According to ML-r²SCAN, Ta4CuSr2 (I4/mmm) has a predicted electronic band gap of 0.00 eV.
At the ML-r²SCAN level, NiIr4In5 (P4/mmm) shows a predicted electronic band gap of 0.00 eV.
According to ML-r²SCAN, Y2Mn3Ga intermetallic (R-3m, rhombohedral) has a predicted electronic band gap of 0.00 eV.
According to ML-r²SCAN, SrMn2Co2Sn2 intermetallic (R3m, rhombohedral) has a predicted electronic band gap of 0.00 eV.